| crystal | space group | theory | effective hole mass [m₀] |
|---|---|---|---|
| C12H20Cl2OTeSe | P-1 | ML-r2SCAN+rVV10 | 8.4 |
| Mg2CdO2(CrO4) | P-1 | ML-r²SCAN | 4.4 |
| Cs3Pb3I3Br2Cl4 | P-3m1 | ML-r2SCAN+rVV10 | 0.67 |
| C8H8HoNO9 | P-1 | ML-r2SCAN+rVV10 | 11.9 |